Rough figures, taken from calculations and perturbed at random.

With approximate r2SCAN (VASP, relaxed), the electron Schottky barrier shift ΔφBn for B substituting for Si in plane 3 (site 1, 4 Si neighbors) at the a-Zr0.50Si0.50/Si interface, sample 3 is 0.5 eV.
We consider a MoSTe/WSSe van der Waals heterostructure, for which the approximate r2SCAN+rVV10 with HSE06 band edges conduction band lineup (MoSTe measured from WSSe) is -0.16 eV.
The short answer is that the approximate r2SCAN meta-GGA barrier to long-range migration in three dimensions for diffusion of interstitial carbon in molybdenum (Mo) is 1.32 eV.
We consider Si0.75Ge0.25 on (001) Si with Sb substitution for either Ge or Si at the interface (incorporated dose: 1.69x10^14 at/cm2) (remark: the alloy is an ordered stand-in), for which the approximate r2SCAN meta-GGA segregation energy from bulk Si is about 0.0 eV.
Evaluating the transition level ε(+/0) measured down from the CBM for the yttrium–beryllium complex (Y_Al–Be_Al) in aluminum nitride (AlN) (remark: the host may rearrange around Be_Al–Y_Al(+1)) with approximate HSE06 hybrid DFT gives 5.81 eV.
For a system consisting of vanadium at the silicon position next to silicon on the carbon site in 4H-silicon carbide (P63mc), the approximate HSE06 hybrid DFT transition level ε(0/−) measured from the VBM is 2.50 eV.
Approximate r2SCAN meta-GGA pair binding energy (isolated defects minus complex) for (Mg_Si–V_N)^3- from Mg_Si^2- + V_N^- for the vacancy–magnesium complex (V_N–Mg_Si) in beta-silicon nitride (P63/m): about -0.8 eV.
System: Cu in Pd at 750 K; functional: approximate r2SCAN meta-GGA; ΔE_seg (deepest site): -0.32 eV.
Approximate HSE06+SOC predicts the electron Schottky barrier shift ΔφBn for phosphorus replacing silicon at site 1 (surrounded by 2 Ge and 2 Si) in atomic layer 3 of sample 3 of an amorphous Ti0.50(Si,Ge)0.50 contact on Si0.5Ge0.5 to be -0.38 eV.
For Zn migration by the vacancy mechanism in Ag (Fm-3m, fcc, on Ag's site, paired with a vacancy of Ag), we find the approximate r2SCAN meta-GGA single-vacancy formation energy to be about 0.88 eV.
We report the approximate r2SCAN meta-GGA barrier to long-range migration in three dimensions for vacancy-mediated ruthenium diffusion on the zirconium sublattice in zirconium nitride (ZrN) (Fm-3m, rock-salt) (remark: The lowest form has the vacancy as far from the guest as the definition allows, so they may repel, and be kept together only by the definition) as 2.41 eV.
Our approximate r2SCAN+rVV10 with HSE06 band edges estimate of the conduction band lineup (CdSe measured from PbF4) for a cubic CdSe(100)/tetragonal PbF4(001) heterostructure is 0.17 eV.
Checked the approximate r2SCAN+rVV10 with HSE06 band edges valence band lineup (Li2Se measured from Ga2O3) for a cubic Li2Se(111)/rhombohedral Ga2O3(0001) heterostructure and got about 1.7 eV.
